| Compound | Space group | Functional | Remark | Result |
|---|---|---|---|---|
| a-Ta₀.₄₉Zr₀.₂₇Sn₀.₂₄O₂.₂₄₅ | - | ML-r2SCAN+rVV10 | a learned potential made the glass | formation energy -2.92 eV atom⁻¹ |
| trigonal GaAl₃P₅ | P3̄m1 | ML-DFT (r2SCAN) | - | formation energy from the elements -0.38 eV atom⁻¹ |